Learned estimates of DFT results for known or invented materials:

- film of NiMo on a-ZrO2: ML-r²SCAN (remark: a learned potential made the glass) work of adhesion W_ad for rigid separation 2.48 J/m²
- film of NbLu on a-Al2O3: ML-r²SCAN (remark: a learned potential made the glass) work of adhesion W_ad for rigid separation 3.61 J/m²
- film of crystalline Ca3Fe on a-HfO2: ML-r²SCAN (remark: a learned potential made the glass) work of adhesion W_ad for rigid separation 3.03 J/m²
- film of BiMo on a-HfO2: ML-r²SCAN (remark: a learned potential made the glass) work of adhesion W_ad for rigid separation 0.22 J/m²
- film of MoTi on a-Al2O3, interfacial oxygen 7 nm⁻²: ML-r²SCAN (remark: a learned potential made the glass) work of adhesion W_ad for rigid separation 2.51 J/m²
- Nb3Pt on amorphous HfO2: ML-r²SCAN (remark: a learned potential made the glass) work of adhesion W_ad for rigid separation 3.01 J/m²
- largely disordered Ti3Ni on amorphous ZrO2: ML-r²SCAN (remark: a learned potential made the glass) work of adhesion W_ad for rigid separation 4.65 J/m²
- film of Lu3Tc on a-HfO2: ML-r²SCAN (remark: a learned potential made the glass) work of adhesion W_ad for rigid separation 3.70 J/m²
- film of Au3Zn on a-ZrO2: ML-r²SCAN (remark: a learned potential made the glass) work of adhesion W_ad for rigid separation 0.90 J/m²
- film of Mo3Ta on a-Al2O3, interfacial oxygen 7 nm⁻²: ML-r²SCAN (remark: a learned potential made the glass) work of adhesion W_ad for rigid separation 2.00 J/m²
- film of BiRu on a-Al2O3: ML-r²SCAN (remark: a learned potential made the glass) work of adhesion W_ad for rigid separation 0.12 J/m²
- film of crystalline VZnC2 on a-Al2O3, interfacial oxygen 4.5 nm⁻²: ML-r²SCAN (remark: a learned potential made the glass) work of adhesion W_ad for rigid separation 2.32 J/m²
- crystalline CuC on amorphous ZrO2 with 7 O/nm² between them: ML-r²SCAN (remark: a learned potential made the glass) work of adhesion W_ad for rigid separation 2.85 J/m²
- film of Mo3Ca on a-ZrO2: ML-r²SCAN (remark: a learned potential made the glass) work of adhesion W_ad for rigid separation 2.91 J/m²
- film of Sc3Cd on a-HfO2: ML-r²SCAN (remark: a learned potential made the glass) work of adhesion W_ad for rigid separation 3.80 J/m²
- film of Al3Ga on a-ZrO2, interfacial oxygen 7 nm⁻²: ML-r²SCAN (remark: a learned potential made the glass) work of adhesion W_ad for rigid separation 3.63 J/m²